# Machine-learning estimates (not first-principles results)

[ML-r2SCAN] Pt alloyed with Te (T = 900 K): segregation free energy at grain boundaries (ΔF_seg) = -0.70 eV
[ML-r2SCAN] Ag alloyed with Cl (T = 450 K): segregation free energy at grain boundaries (ΔF_seg) = -0.53 eV
[ML-r2SCAN] Mo alloyed with Bi (T = 750 K): segregation free energy at grain boundaries (ΔF_seg) = -1.61 eV
[ML-r2SCAN] Pd alloyed with Mn (T = 650 K): segregation free energy at grain boundaries (ΔF_seg) = -0.01 eV
[ML-r2SCAN] Pd alloyed with Sr (T = 700 K): segregation free energy at grain boundaries (ΔF_seg) = -1.03 eV
[ML-r2SCAN] Au in Pt at 450 K: segregation free energy at grain boundaries (ΔF_seg) = -0.18 eV
[ML-r2SCAN] Ru alloyed with Mo (T = 400 K): segregation free energy at grain boundaries (ΔF_seg) = -0.16 eV
[ML-r2SCAN] F in Al at 850 K: segregation free energy at grain boundaries (ΔF_seg) = -0.72 eV
[ML-r2SCAN] Cr in Mo at 500 K: segregation free energy at grain boundaries (ΔF_seg) = -0.43 eV
[ML-r2SCAN] W alloyed with S (T = 600 K): segregation free energy at grain boundaries (ΔF_seg) = -2.93 eV
[ML-r2SCAN] W alloyed with Mg (T = 400 K): segregation free energy at grain boundaries (ΔF_seg) = -0.85 eV
[ML-r2SCAN] Co alloyed with H (T = 750 K): segregation free energy at grain boundaries (ΔF_seg) = -0.21 eV
[ML-r2SCAN] Rh alloyed with Pt (T = 750 K): segregation free energy at grain boundaries (ΔF_seg) = -0.22 eV
[ML-r2SCAN] Cu alloyed with F (T = 450 K): segregation free energy at grain boundaries (ΔF_seg) = -0.99 eV
[ML-r2SCAN] Cu alloyed with Mn (T = 450 K): segregation free energy at grain boundaries (ΔF_seg) = -0.24 eV
[ML-r2SCAN] boron in hexagonal close-packed cobalt at 550 K: segregation free energy at grain boundaries (ΔF_seg) = -1.32 eV